Surrogate-model predictions

* 2H-aluminum nitride, lanthanum-lanthanum pair (LaAl–LaAl): ML-DFT-HSE06 binding energy (isolated defects minus complex) for (La(Al)-La(Al)) (q = +1) from La(Al) (q = 0) + La(Al) (q = +1) 0.17 eV
* 4H-SiC (P63mc), P on C's site next to interstitial Mn: ML-estimated DFT-HSE06 binding energy (isolated defects minus complex) for (P(C)-Mn(i)) (q = 0) from P(C) (q = +1) + Mn(i) (q = -1) 0.64 eV
* alpha-quartz SiO2 (P3221), Re on Si's site next to interstitial vanadium (V, which isn't a vacancy): ML-estimated DFT-HSE06 binding energy (isolated defects minus complex) for E_F at the VBM -3.05 eV
* α-aluminium oxide, cobalt-lithium pair (Co(i)–Li(Al)): ML-predicted DFT-HSE06 binding energy (isolated defects minus complex) for (Li(Al)-Co(i)) (q = +2) from Li(Al) (q = 0) + Co(i) (q = +2) 2.24 eV
* o-hafnium dioxide (Pca21), vacancy-tungsten pair (VO–WHf): estimated DFT-HSE06 binding energy (isolated defects minus complex) for (W(Hf)-Va(O)) (q = +4) from W(Hf) (q = +2) + Va(O) (q = +2) -0.22 eV
* β-gallia, carbon-niobium pair (C(i)–Nb(Ga)): estimated DFT-HSE06 binding energy (isolated defects minus complex) for (Nb(Ga)-C(i)) (q = +3) from Nb(Ga) (q = +2) + C(i) (q = +1) -0.79 eV